Estimates for ideal, clean interfaces

Task: estimate the ML-r²SCAN+rVV10 result for a Ti5Si4 (100)/V3Ge (111) junction.
Answer: work of separation 4.5 J/m²

Task: estimate the ML-r²SCAN+rVV10 result for a Fe (110)/HfS3 (001) junction (remark: this method failed a lab check: work of separation).
Answer: work of separation 2.2 J/m²

Task: estimate the ML-r²SCAN+rVV10 result for an YGe (010)/Ru (10-10) junction.
Answer: work of separation 4.1 J/m²

Q: What does ML-r²SCAN+rVV10 give for a Ti (10-10)/MoP (10-11) junction?
A: The work of separation is 4.8 J/m².

Task: estimate the ML-r²SCAN+rVV10 result for a tetragonal HfO2 (100)/NiSi3P4 (100) junction.
Answer: work of separation 0.8 J/m²

Task: estimate the ML-r²SCAN+rVV10 result for V-terminated V3Si (001) with a La (111) overlayer (remark: this method has passed no lab check, and failed one on pairs that react).
Answer: work of separation 2.9 J/m²

Task: estimate the ML-r²SCAN+rVV10 result for a BaBiO3 (111)/InAs (110) junction.
Answer: work of separation 1.4 J/m²

Q: What does ML-r²SCAN+rVV10 give for P4/mmm NbRu(110) on P-6m2 WC(10-11)?
A: The work of separation is 5.3 J/m².

Task: estimate the ML-r²SCAN+rVV10 result for Pm-3n W(100) on Fm-3m La(100).
Answer: work of separation 3.6 J/m²

Q: What does ML-r²SCAN+rVV10 give for I4/mcm W2B(001) on Pnnm NiSb2(010)?
A: The work of separation is 2.8 J/m².

Task: estimate the ML-r²SCAN+rVV10 result for a ZrGe (001)/Ge (111) junction (remark: this method failed a lab check: work of separation).
Answer: work of separation 2.3 J/m²

Q: What does ML-r²SCAN+rVV10 give for R-3m RbTbSe2(10-11) on P-3m1 MgBr2(0001)?
A: The work of separation is 0.2 J/m².